Formula & Space group & Case & Theory & Remark & Result \\
\hline
Ba2GeS4 & C2/m & - & ML-r²SCAN & - & vibrational Helmholtz energy A_vib at 1000 K -419 meV/atom \\
CsF5H2Zn & Immm & - & ML-HSE06 & - & predicted smallest valence-to-conduction band separation at the same k-point 7.8 eV \\
Ce3FGa4 & I4/mcm & - & ML-r²SCAN & - & unscreened intraband plasma energy 2.2 eV \\
silver aluminium telluride (AgAlTe2) & P21/c & - & ML-r²SCAN+rVV10 & - & pressure coefficient of the band gap dE_g/dP 29 meV/GPa \\
CsS2Tm & R-3m & lanthanum-for-sulfur substitution (La(S)), under the most favorable growth conditions for the defect & ML-r²SCAN+rVV10 with HSE06 band edges & further charges may be stable & defect formation energy at the valence band maximum (q = +2) -0.7 eV \\
4H-SiC(0001) with a PtSi overlayer & - & - & ML-r²SCAN with HSE06 band edges & this method failed a lab check & hole Schottky barrier 1.4 eV \\
CaGe2Na4 & I-42d & - & ML-HSE06+D3 & - & predicted smallest valence-to-conduction band separation at the same k-point 0.7 eV \\
Sm2GeO5 & C2/c & Ga on Ge's site & ML-r²SCAN with HSE06 band edges & further charges may be stable; 4f levels left out & (0/-) charge transition level below the CBM 4.5 eV \\
Sc6AgIn5 & Cmmm & - & ML-r²SCAN & - & real part ε1 of the complex permittivity for 633 nm light 2 \\
Er2Pb3S12Sn3 & P21 & - & ML-r²SCAN & - & mean atomic volume 24 A^3/atom \\
CrMnTaO6 & P-31c & - & ML-r²SCAN+U & - & m*h,∥c 3 m_e \\
Mg8In2Cu11Mo2 & P4/m & - & ML-r²SCAN & - & single-crystal elastic constant C13 74 GPa \\